Estimated by a model fitted to DFT

Crystal  Method  Remark  Interfacial work of separation [J/m2]
pyrochlore lanthanum stannate (100)/orthorhombic AlGaN₂ (100) [wurtzite (11-20)]  ML-predicted r2SCAN+rVV10  -  1.94
hexagonal beryllium (10-11)/orthorhombic AlGaN₂ (110) [wurtzite (10-10)]  ML-predicted r2SCAN+rVV10  this method failed a lab check: work of separation  2.1
cubic TiRu (111)/rhombohedral KLaO₂ (10-14)  ML-predicted r2SCAN+rVV10  this method failed a lab check: work of separation  1.57
Pnma Ir3Si4(100) on Pnma ZrPtGe(100)  ML-predicted r2SCAN+rVV10  -  4.09
antimony (0001) deposited on Ga-terminated Ti₂GaC (0001)  ML-predicted r2SCAN+rVV10  this method has passed no lab check, and failed one on pairs that react  0.77
P42/mnm V8N(110) on F-43m CdS(110)  ML-predicted r2SCAN+rVV10  this method failed a lab check: work of separation  2.61
β-TeO₃ (01-12)/chalcopyrite CuBS₂ (101)  ML-predicted r2SCAN+rVV10  -  1.83
cubic ZrMo₂ (100)/cubic titanium carbide (100)  ML-predicted r2SCAN+rVV10  -  3.27
rhombohedral B₁₃C₂ (01-12)/monoclinic bismuth dioxide (100)  ML-predicted r2SCAN+rVV10  this method failed a lab check: work of separation  3.94
B2 TiTc (110)/bcc cesium (111)  ML-predicted r2SCAN+rVV10  -  0.76
rock-salt indium monotelluride (100)/cubic boron arsenide (100)  ML-predicted r2SCAN+rVV10  this method failed a lab check: work of separation  0.88
hexagonal tantalum disilicide (10-11)/B2 YAg (100)  ML-predicted r2SCAN+rVV10  -  3.29
bcc sodium (110)/monoclinic arsenic trisulfide (010)  ML-predicted r2SCAN+rVV10  this method failed a lab check: work of separation  1.57
perovskite gadolinium scandate (100)/orthorhombic lanthanum ferrite (100)  ML-predicted r2SCAN+rVV10  -  3.08
CrB-type nickel monoboride (010)/tetragonal dizirconium silicide (001)  ML-predicted r2SCAN+rVV10  -  4.24
orthorhombic dicobalt silicide (001)/orthorhombic diniobium carbide (100)  ML-predicted r2SCAN+rVV10  -  4.65
cubic scandium trialuminide (110)/rhombohedral aluminum fluoride (11-20)  ML-predicted r2SCAN+rVV10  this method failed a lab check: work of separation  0.84
Pm-3m LaSn3(100) on I4/mmm NbGa3(101)  ML-predicted r2SCAN+rVV10  -  2.19
hexagonal magnesium (0001)/rock-salt terbium arsenide (100)  ML-predicted r2SCAN+rVV10  -  1.1
Cu3Au-type PaIr₃ (111)/trigonal platinum diselenide (0001)  ML-predicted r2SCAN+rVV10  -  1.76
cubic LaZn (110)/fcc copper (100)  ML-predicted r2SCAN+rVV10  -  2.61
C2/m As2Te3(001) on P21/c Ba2Bi2O5(100)  ML-predicted r2SCAN+rVV10  -  0.51
bcc niobium (111)/body-centered tetragonal indium (101)  ML-predicted r2SCAN+rVV10  -  2.87
Fm-3m BaF2(110) on C2/c BiVO4(110)  ML-predicted r2SCAN+rVV10  -  0.7